Estimated by a model fitted to DFT

cubic Bi$_2$Ir$_2$O$_7$(100) deposited on cubic TlCl(100)
functional: surrogate r2SCAN+rVV10
remark: this method failed a lab check: work of separation
work of separation: 0.73 J/m²

tetragonal W$_2$B(101) deposited on cubic Ag(111)
functional: surrogate r2SCAN+rVV10
work of separation: 2.78 J/m²

cubic Mg$_2$Ge(111) deposited on cubic PbTe(111)
functional: surrogate r2SCAN+rVV10
work of separation: 0.81 J/m²

cubic NdS(100) deposited on tetragonal Zr$_2$Si(001)
functional: surrogate r2SCAN+rVV10
work of separation: 1.9 J/m²

Fm-3m Th(111) on Pm-3m TbHg(100)
functional: surrogate r2SCAN+rVV10
work of separation: 2.45 J/m²

P63/mmc Ti(0001) on Pm-3m FeNi3(111)
functional: surrogate r2SCAN+rVV10
work of separation: 5.42 J/m²

tetragonal In(001) deposited on tetragonal SrTiN$_2$(001)
functional: surrogate r2SCAN+rVV10
remark: this method failed a lab check: work of separation
work of separation: 0.71 J/m²

cubic MgPd(111) deposited on tetragonal Ag$_2$ZnSnS$_4$(001)
functional: surrogate r2SCAN+rVV10
remark: this method failed a lab check: work of separation
work of separation: 1.59 J/m²

hexagonal Pt$_2$B(10-10) deposited on cubic ThRh$_3$(110)
functional: surrogate r2SCAN+rVV10
work of separation: 4.16 J/m²

C2/c Ta6S(001) on P-1 HfZrO4(101) [baddeleyite (-101)]
functional: surrogate r2SCAN+rVV10
remark: this method failed a lab check: work of separation
work of separation: 2.48 J/m²

cubic VTc(110) deposited on cubic Cu(111)
functional: surrogate r2SCAN+rVV10
work of separation: 3.95 J/m²

Cmcm Y3Ge4(001) on Pm-3m MgAu(100)
functional: surrogate r2SCAN+rVV10
work of separation: 2.03 J/m²

cubic LaRu$_2$(100) deposited on cubic BaNbO$_3$(100)
functional: surrogate r2SCAN+rVV10
work of separation: 2.18 J/m²

P63/mmc Ru(10-11) on R-3c Ti2O3(0001)
functional: surrogate r2SCAN+rVV10
work of separation: 2.78 J/m²

P6/mmm LaZn5(0001) on F-43m CdTe(111)B
functional: surrogate r2SCAN+rVV10
remark: this method failed a lab check: work of separation
work of separation: 1.09 J/m²

Fm-3m TaN(100) on F-43m HfPdSn(100)
functional: surrogate r2SCAN+rVV10
remark: this method failed a lab check: work of separation
work of separation: 2.05 J/m²

cubic Co$_2$MnSi(110) deposited on cubic Co$_2$MnAl(100)
functional: surrogate r2SCAN+rVV10
work of separation: 4.43 J/m²

rhombohedral Bi(01-12) deposited on tetragonal PdS(110)
functional: surrogate r2SCAN+rVV10
remark: this method failed a lab check: work of separation
work of separation: 0.96 J/m²

I4/mmm K2HgO2(001) on Pca21 CoAsS(010)
functional: surrogate r2SCAN+rVV10
work of separation: 0.38 J/m²

tetragonal Pt$_2$Si(112) deposited on tetragonal CuInSe$_2$(110)
functional: surrogate r2SCAN+rVV10
remark: this method failed a lab check: work of separation
work of separation: 1.43 J/m²

cubic ScF$_3$(100) deposited on tetragonal AgIn$_5$Se$_8$(001)
functional: surrogate r2SCAN+rVV10
work of separation: 0.32 J/m²

cubic Ti$_3$InN(100) deposited on cubic Li(100)
functional: surrogate r2SCAN+rVV10
work of separation: 1.57 J/m²

hexagonal YSi$_2$(10-10) deposited on cubic IrP$_3$(100)
functional: surrogate r2SCAN+rVV10
remark: this method failed a lab check: work of separation
work of separation: 2.02 J/m²

tetragonal WO$_3$(001) deposited on rhombohedral MgTiO$_3$(01-12)
functional: surrogate r2SCAN+rVV10
work of separation: 0.77 J/m²